Surrogate-model predictions

We ran ML-estimated r2SCAN+rVV10 on a Cu(100)/Na₂S₅(110) stack (remark: this method failed a lab check: work of separation) and found that its work of separation is 1.5 J/m2.
When a VNi₃(001)/PbS(100) stack is calculated with ML-estimated r2SCAN+rVV10 (remark: this method failed a lab check: work of separation), the work of separation is 2.3 J/m2.
When an Os(0001)/ZnTe(110) stack is calculated with ML-estimated r2SCAN+rVV10 (remark: this method failed a lab check: work of separation), the work of separation is 1.8 J/m2.
When a Ti₃SiC₂(0001)/tetragonal ZrO₂(001) stack is calculated with ML-estimated r2SCAN+rVV10 (remark: this method failed a lab check: work of separation), the work of separation is 3.3 J/m2.
When a Pb₂ZrTiO₆(110) [perovskite (100)]/IrP₃(100) stack is calculated with ML-estimated r2SCAN+rVV10, the work of separation is 0.9 J/m2.
When a NbRh₃(110)/Nb₄O₅(100) stack is calculated with ML-estimated r2SCAN+rVV10, the work of separation is 4.2 J/m2.
When Pnnm Zr2Se(100) on Pm-3m TmTl(110) is calculated with ML-estimated r2SCAN+rVV10, the work of separation is 1.8 J/m2.
We ran ML-estimated r2SCAN+rVV10 on a Hf₃Ge₂(110)/LaNi₂(110) stack and found that its work of separation is 3.6 J/m2.
When a ScPd₃(111)/BaAg₅(0001) stack is calculated with ML-estimated r2SCAN+rVV10, the work of separation is 2.5 J/m2.
When Pm-3m KZnF3(110) on I4/mmm Pr2O2Te(101) is calculated with ML-estimated r2SCAN+rVV10, the work of separation is 0.6 J/m2.
When Fm-3m TiC(100) on Pbcn FeAl3Si2(100) is calculated with ML-estimated r2SCAN+rVV10, the work of separation is 2.2 J/m2.
When Pm-3m Ni3Si(111) on Pnnm PtGe2(110) is calculated with ML-estimated r2SCAN+rVV10, the work of separation is 2.5 J/m2.